Estimates, from a fitted model

# ML-estimated band gap [electron volts]; ML-estimated melting point [K]
Ti7F16 [Pnnm] is 3.19 1304
K3AsH14SeO10 [P21, monoclinic] is 4.47 570
thallium mercury selenide Tl4HgSe3 is 0.77 785
Cs0.04YK0.96GeS4 is 3.16 1258
SiCu6S8W is 2.00 1277
K3Ga3SiF16 is 8.43 848
potassium europium chloride KEuCl3 is 3.09 984
LaFeTeO is 1.20 1750